Rough figures, taken from calculations and perturbed at random.

Next is MAX-phase V₂GaC(0001) grown on rhombohedral Al₄C₃(0001) (remark: this method failed a lab check: work of separation), where approximate r²SCAN+rVV10 puts the work of separation W_sep at 1.63 J m-2.
The approximate HSE value of the 3D migration barrier for Ca-vacancy-assisted migration of Ca-site Al in cubic calcium fluoride (CaF₂) (Fm3̄m, fluorite-type, -1 charge state) is about 1.42 eV.
For a Σ3(111) grain boundary in W (structure 2) with a vacancy at the compressed site, we find the approximate HSE06 (Ansatz, on a learned potential's structure, coarse mesh) per-defect segregation energy to be -4.90 eV.
We consider a SrZrO₃/LaAl₀.₂₅Lu₀.₇₅O₃ heterostructure (substrate: KTaO₃(001)) (remark: this method failed a lab check: barrier for electrons), for which the approximate dielectric-dependent hybrid + spin-orbit coupling conduction band lineup (second layer measured from the first layer) is about 1.49 eV.
Based on approximate r²SCAN+rVV10 with HSE06 band edges, the n-SBH for Zn(0001) on Hf-ended SrHfO3(010) (orthorhombic perovskite structure) is estimated at 1.78 eV.
